## silicon disulfide (SiS₂) (space group Ibam), (110) surface plane, from the bulk band edges
ML-HSE06 results
ionization potential: 6.9 eV